Surrogate-model predictions

estimated r2SCAN+rVV10 gives Fm-3m VH2(111) on P63/mmc Ti(0001) a separation work of 4.24 J m⁻².

estimated r2SCAN+rVV10 predicts that cubic AlAs (110) with a monoclinic Ga2Se3 (010) overlayer has a separation work of 1.34 J m⁻².

estimated r2SCAN+rVV10 gives rhombohedral YOF (0001) with an orthorhombic TiSi (210) overlayer (remark: this method failed a lab check: work of separation) a separation work of 0.44 J m⁻².

estimated r2SCAN+rVV10 gives hexagonal Dy (0001) with a cubic ScPt3 (111) overlayer a separation work of 3.84 J m⁻².

estimated r2SCAN+rVV10 gives rhombohedral NdAlO3 (10-11) with a cubic NbRh3 (111) overlayer (remark: this method failed a lab check: work of separation) a separation work of 1.63 J m⁻².

estimated r2SCAN+rVV10 gives rhombohedral TlErS2 (0001) with a cubic BaF2 (111) overlayer a separation work of 0.2 J m⁻².

estimated r2SCAN+rVV10 predicts that Cmce FeSi2(201) on I41/amd ScVO4(110) has a separation work of 1.14 J m⁻².

estimated r2SCAN+rVV10 gives tetragonal CuAu (001) with an orthorhombic PtSi (100) overlayer a separation work of 3.41 J m⁻².

estimated r2SCAN+rVV10 gives CuAu (101) on a CuAl2-type Ni2B (112) substrate (remark: this method has passed no lab check, and failed one on pairs that react) an ideal work of separation (W_sep) of 2.99 J m⁻².

estimated r2SCAN+rVV10 predicts that tetragonal MnAl (001) with an orthorhombic ScSi (010) overlayer has a separation work of 2.78 J m⁻².

estimated r2SCAN+rVV10 predicts that hexagonal WB2 (10-12) with a tetragonal Cr5B3 (112) overlayer has a separation work of 5.25 J m⁻².

estimated r2SCAN+rVV10 gives Pnnm CuSe2(010) on P-3c1 Mg4Nb2O9(0001) (remark: this method failed a lab check: work of separation) a separation work of 0.46 J m⁻².

estimated r2SCAN+rVV10 predicts that Fm-3m Al(100) on P63/mcm Sc5Si3(10-10) has a separation work of 2.57 J m⁻².

estimated r2SCAN+rVV10 predicts that cubic ThN (100) with a trigonal SiTe2 (01-11) overlayer has a separation work of 1.97 J m⁻².

estimated r2SCAN+rVV10 predicts that orthorhombic Ag3Sn (021) with a tetragonal Sn (101) overlayer has a separation work of 1.29 J m⁻².

estimated r2SCAN+rVV10 gives cubic BaZrO3 (100) with a cubic PbS (111) overlayer a separation work of 0.8 J m⁻².

estimated r2SCAN+rVV10 predicts that P-3m1 CaCd2P2(0001) on P-3m1 MgI2(01-11) has a separation work of 0.49 J m⁻².

estimated r2SCAN+rVV10 gives cubic Mo (110) with a cubic CoAl (110) overlayer a separation work of 4.94 J m⁻².

estimated r2SCAN+rVV10 predicts that I4/mmm Sr4As2O(001) on R-3m BaTiF6(11-20) has a separation work of 0.48 J m⁻².

estimated r2SCAN+rVV10 predicts that hexagonal LiPd (10-10) with an orthorhombic CrB (010) overlayer has a separation work of 3.39 J m⁻².

estimated r2SCAN+rVV10 predicts that AgMg(110) on Sb2O3(100) (valentinite structure) (remark: this method failed a lab check: a work of adhesion's change between two substrates) has an ideal work of separation (W_sep) of 0.3 J m⁻².

estimated r2SCAN+rVV10 gives monoclinic ScNbO4 (010) with a cubic Na (111) overlayer (remark: this method failed a lab check: work of separation) a separation work of 0.7 J m⁻².

estimated r2SCAN+rVV10 predicts that rhombohedral RbErO2 (0001) with a TaN (11-20) [P-6m2] overlayer (remark: this method failed a lab check: work of separation) has a separation work of 0.41 J m⁻².

estimated r2SCAN+rVV10 predicts that P63/mmc Zr(0001) on P-3m1 Ta2C(0001) has a separation work of 5.02 J m⁻².